Note: every value here is a machine-learned estimate of the named method's result; none was calculated or measured. Some random noise has been added.

For a system consisting of Li at an interstitial site and one Ca atom in place of a host Si atom side by side in 3C-SiC, the ML-estimated HSE06 binding energy (drop in energy from two distant neutral defects to one neutral pair) is 2.1 eV.
If you need the interstitial trapping energy (energy before capture minus energy after, neutral charge states throughout) for germanium containing a single vanadium interstitial attached to a monovacancy with one Te substituted in its first shell, ML-estimated HSE06 gives 2.8 eV.
We report the ML-estimated HSE06 capture energy (drop in energy on adding one neutral interstitial to the neutral cluster) for Ge containing a single Mo interstitial attached to a complex of one vacancy and one Mg on adjoining lattice sites as 2.2 eV.
For Ag at an interstitial site and the Ta_i defect on neighbouring sites in InGaZnO4, ML-estimated HSE06 gives the binding energy (cost of moving the two defects far apart, all species neutral) as 0.4 eV.
Note on the Mg(0001)-on-rock salt-type TiC(001) interface carrying 8.8 F atoms per square nanometre (remark: this method has passed no lab check, and failed one on pairs that react): interfacial work of separation (both surfaces relaxed, impurity retained by the one that binds it more strongly) with ML-estimated r2SCAN+rVV10 is 1.5 J/m².
ML-estimated r2SCAN | the Ag(111)/Ti5Si3(10-10) (Mn5Si3 structure) stack with 8.6 H atoms per square nanometre between the layers (remark: not checked against measurements) | work of separation (relaxed, with the impurity staying on whichever surface gives the lower energy) | 1.1 J/m2
At the ML-estimated r2SCAN level, the dopant segregation energy (best interface site relative to the semiconductor interior, negative if the interface is preferred) for one H atom in an interstitial position at the interface that SiGe(110) forms with Mo3Ge (A15) (remark: an idealized interface) is -1.4 eV.
If ML-estimated HSE06 is used for germanium containing the Ta interstitial and Zr at a site normally held by Ge as nearest neighbours (remark: all defects neutral), the resulting pairwise binding energy is 2.2 eV.
Checked the ML-estimated HSE06 pairwise binding energy for a single Co atom replacing In paired with La at a site normally held by In at nearest-neighbour distance in In2O3 (Ia-3) (remark: all defects neutral) and got 0.06 eV.
Method: ML-estimated r2SCAN; property: best-site segregation energy (interface minus semiconductor interior); structure: Au at an interstitial site at the interface of Si(110) with an overlayer of EuSi2 (remark: an idealized interface); value: -3.3 eV.
